Values estimated by a neural network for materials that may not exist (not first-principles results):

crystal	symmetry	method	imaginary part of the interband dielectric function at 2 eV
VCr2	Cmcm	ML-r²SCAN	26.7